Estimated by a model fitted to DFT

Task: estimate the ML-r²SCAN+rVV10 result for the hexagonal VB<sub>2</sub>(10-11)/cubic C(110) interface (remark: this method failed a lab check: work of separation).
Answer: ideal work of separation 3.84 J/m2